Calculated results with some random noise added

We ran approximate HSE06 hybrid DFT on a nearest-neighbor Sr_Hf–N_O pair in polar orthorhombic HfO2 in Pca2_1, #29 (remark: the host may rearrange around N_O–Sr_Hf(+3)) and found that its (3+/2+) level relative to the valence band maximum is 1.74 eV. We ran approximate HSE06 hybrid DFT on a nearest-neighbor N_C–As_Si pair in 4H-CSi and found that its association energy (> 0 is attractive) for As_Si^{1+} + N_C^{1+} → (As_Si–N_C)^{2+} is -1.15 eV. We ran approximate HSE06 hybrid DFT on a nearest-neighbor Ga_i–Sc_Ga pair in wurtzite GaN (remark: Sc_Ga–Ga_i(+1) has rearranged away from the named sites; the host may rearrange around Sc_Ga–Ga_i(-1)) and found that its (1+/1-) level relative to the valence band maximum is 2.4 eV. When the Sn–vacancy pair moving on the B sublattice in zinc-blende BN in F-43m, #216 (q = -2) is calculated with approximate r2SCAN meta-GGA, the E_m (3D) is 4.4 eV. We ran approximate HSE06 hybrid DFT on an Ag_Si center in c-Si and found that its (1+/0) level relative to the valence band maximum is -0.23 eV. We ran approximate HSE06 hybrid DFT on Al on Ga's site next to Ca on Ga's site in beta-Ga2O3 in C2/m and found that its (1+/0) level's depth below the conduction band minimum is 3.67 eV. When a nearest-neighbor Nb_Zr–Mg_Zr pair in baddeleyite (O2Zr) is calculated with approximate HSE06 hybrid DFT, the (2-/3-) level relative to the valence band maximum is 5.18 eV.